crystal	method	remark	work of separation per unit area [J m-2]
orthorhombic PtO2(100)/cubic AlAs(110) interface	ML-r2SCAN+rVV10	this method failed a lab check	3.01